Surrogate-model predictions

Compound & Theory & Remark & Work of separation [J/m²] \\
\hline
orthorhombic V$_3$B$_4$ (001) with a cubic scandium monoselenide (100) overlayer & ML-r2SCAN+rVV10 & - & 2.1 \\
rhombohedral Ca$_2$PI (0001) with a cubic magnesium stannide (111) overlayer & ML-r2SCAN+rVV10 & - & 0.2 \\
R-3m KSmS2(10-11) on P42/mnm SnO2(100) & ML-r2SCAN+rVV10 & - & 0.7 \\
orthorhombic Ru$_5$Si$_3$ (010) with a cubic SrPd$_2$ (100) overlayer & ML-r2SCAN+rVV10 & - & 2.9 \\
antifluorite magnesium silicide (111) with a rhombohedral lanthanum aluminate (01$\bar{1}$2) overlayer & ML-r2SCAN+rVV10 & - & 1.2 \\
Im-3m Ta(110) on P-3m1 Ni2In3(0001) & ML-r2SCAN+rVV10 & - & 3.1 \\
P42/mnm RuO2(100) on P2/c YTaO4(001) & ML-r2SCAN+rVV10 & this method failed a lab check: work of separation & 1.2 \\
tetragonal gold(I) iodide (001) with a tetragonal cobalt distannide (101) overlayer & ML-r2SCAN+rVV10 & this method failed a lab check: work of separation & 0.3 \\
Fm-3m Al(100) on Pm-3m TbMg(100) & ML-r2SCAN+rVV10 & - & 2.4 \\
copper (001)/ceria (111) & ML-r2SCAN+rVV10 & this method failed a lab check: a work of adhesion's change between two substrates & 1.5 \\
hexagonal AuSn (10$\bar{1}$0) with a hexagonal SrPd$_5$ (10$\bar{1}$0) overlayer & ML-r2SCAN+rVV10 & - & 3.2 \\
P63/mmc Ti(10-11) on I4/mmm Hf3Te2(001) & ML-r2SCAN+rVV10 & - & 1.9 \\
cubic hafnium oxide (111) with an orthorhombic V$_3$B$_4$ (001) overlayer & ML-r2SCAN+rVV10 & this method failed a lab check: work of separation & 2.3 \\
tetragonal titanium aluminide (101) with a tetragonal tantalum phosphide (001) overlayer & ML-r2SCAN+rVV10 & - & 4.2 \\
trigonal discandium carbide (0001) with a cubic nickel monoaluminide (110) overlayer & ML-r2SCAN+rVV10 & - & 3.2 \\
cubic cadmium sulfide (110) with a trigonal silica (01$\bar{1}$1) overlayer & ML-r2SCAN+rVV10 & - & 0.7 \\